Task: estimate the ML-r2SCAN+rVV10 with HSE06 band edges result for Fd-3m LaRu2(110) on C2/c MgGeO3(110), fit 2 (remark: this method failed a lab check).
Answer: electron barrier height 0.3 eV

Task: estimate the ML-r2SCAN result for non-crystalline 39.3Ga₂O₃–24.6Al₂O₃–36.1SrO (mol%) (remark: a learned potential made the glass).
Answer: E_form -2.7 eV/atom